Machine-learning estimates, not calculations

[estimated r2SCAN+rVV10] V2GaC(0001)/Ni3Sn4(100) stack: ideal work of separation = 3.75 J/m²